HfZr3Nb (P-1); ML-r²SCAN; Drude plasma energy ħΩ_p: 3.09 eV
Li₅Zr₃O₈ (C2); ML-r2SCAN+U; rigidity modulus: 66 GPa
CsSeO₃F (P2₁/c); ML-r²SCAN; high-frequency dielectric constant ε∞: 2.32
PbSb₂O₆(101̄1) [P3̄1m]/Ti₅Si₃(0001) [P6₃/mcm]; ML-r2SCAN+rVV10 (remark: this method failed a lab check); work of separation W_sep: 4.49 J/m2